# Neural-network predictions for possibly hypothetical materials (not calculations)

Cu2GeTe3 (Imm2, no. 44), single Cu ↔ Ge site swap, charge: 0; ML-r²SCAN; formation energy of a close antisite pair: 0.93 eV
SrAu2SnSe4 (I222), interstitial Cl, in the growth that favours it most; ML-r2SCAN+rVV10 with HSE06 band edges (remark: further charges may be stable); formation energy (E_F = E_g/2): 1.06 eV